Surrogate-model predictions

estimated r2SCAN+rVV10 predicts that P63mc PbI2(0001) [4H polytype] on R-3m NaLuS2(10-14) has a work of separation of 0.25 J/m².
estimated r2SCAN+rVV10 predicts that Nb(110) bonded to B2O3(01−11) (remark: this method failed a lab check: a work of adhesion's change between two substrates) has a work of separation of 0.98 J/m².
estimated r2SCAN+rVV10 gives a ScAl3(110)/MgAu(111) stack a work of separation of 2.47 J/m².
estimated r2SCAN+rVV10 predicts that a Fe3Al2Si4(010)/HfSe3(10-1) stack (remark: this method failed a lab check: work of separation) has a work of separation of 2.32 J/m².
estimated r2SCAN+rVV10 predicts that a TiTc(100)/BaMg2Sb2(0001) stack (remark: this method failed a lab check: work of separation) has a work of separation of 2.14 J/m².
estimated r2SCAN+rVV10 gives a Mg(10-10)/6H SiC(10-10) stack (remark: this method failed a lab check: work of separation) a work of separation of 2.92 J/m².
estimated r2SCAN+rVV10 gives a RuO2(101)/NbSe2(0001) stack a work of separation of 0.45 J/m².
estimated r2SCAN+rVV10 predicts that Pm-3m TaIr3(100) on C2/m Nb6C5(021) has a work of separation of 4.01 J/m².
estimated r2SCAN+rVV10 gives Pm-3m FeRh(110) on P-3m1 Er2O2Se(0001) (remark: this method failed a lab check: work of separation) a work of separation of 1.78 J/m².
estimated r2SCAN+rVV10 gives a Ti2GaC(0001)/FeSn(10-10) stack a work of separation of 3.38 J/m².
estimated r2SCAN+rVV10 gives Fm-3m HoS(100) on Pm-3m YMg(100) a work of separation of 1.81 J/m².
estimated r2SCAN+rVV10 gives Pnma TiSi(210) on Pna21 ZnGeN2(100) (remark: this method failed a lab check: work of separation) a work of separation of 2.29 J/m².
estimated r2SCAN+rVV10 predicts that CuPd(110) bonded to Li2O(110) (remark: this method failed a lab check: a work of adhesion's change between two substrates) has a work of separation of 1.37 J/m².
estimated r2SCAN+rVV10 predicts that an YScO3(001)/Bi2Al4O9(010) stack has a work of separation of 0.63 J/m².
estimated r2SCAN+rVV10 gives a Ra(110)/ZnGeAs2(110) stack (remark: this method failed a lab check: work of separation) a work of separation of 1.46 J/m².
estimated r2SCAN+rVV10 gives P63/mmc Mg(0001) on I-4 Zr3Te(110) a work of separation of 2.44 J/m².
estimated r2SCAN+rVV10 predicts that Fm-3m BaS(100) on I-4 ZnGa2S4(100) has a work of separation of 0.26 J/m².
estimated r2SCAN+rVV10 predicts that a SrPd2(110)/InSb(110) stack (remark: this method failed a lab check: work of separation) has a work of separation of 1.67 J/m².
estimated r2SCAN+rVV10 gives a Zr(0001)/CsCl(110) stack (remark: this method failed a lab check: work of separation) a work of separation of 0.65 J/m².
estimated r2SCAN+rVV10 gives Fddd TiSi2(111) on Cmcm YSi(010) a work of separation of 2.16 J/m².
estimated r2SCAN+rVV10 predicts that Fm-3m Th(100) on Cm AlGa3N4(010) [wurtzite (11-20)] (remark: this method failed a lab check: work of separation) has a work of separation of 2.46 J/m².
estimated r2SCAN+rVV10 predicts that I4/mmm In(001) on Fm-3m Rb2Se(110) (remark: this method failed a lab check: work of separation) has a work of separation of 0.56 J/m².
estimated r2SCAN+rVV10 predicts that Sr(111) bonded to V-terminated VB2(0001) (remark: this method has passed no lab check, and failed one on pairs that react) has a work of separation of 1.89 J/m².
estimated r2SCAN+rVV10 gives a Zr2Ni(110)/CrB4(001) stack a work of separation of 5.13 J/m².